Estimates, from a fitted model

Table. ML-estimated E_g [eV].
Tl2Te0.99O0.01Cl6 | 2.46
CsYTe2 | 2.46
Li2.85PSc0.15 | 1.65
Cd0.97Zn0.03Te | 1.52
CoP4 | 0.25
Ga2SiTe3 | 1.10
In0.95Ga0.05Ag1.75Sb5.75Se11 | 0.96
Sr2SiO3F2 | 6.96
CuGa0.2In0.8Se2 | 1.10
CsLu7Se9.9Te1.1 | 1.64
Cs2Pt0.9Pd0.1Cl6 | 2.02
Sr0.96Mn0.04Cl2 | 6.55
Rb2Sm2Ta2Se9 | 1.42
P21/m Gd0.75Sm0.25Lu3S6 | 2.19
MgAl2Se2S2 | 3.66
Ba2MnCoO5 | 1.42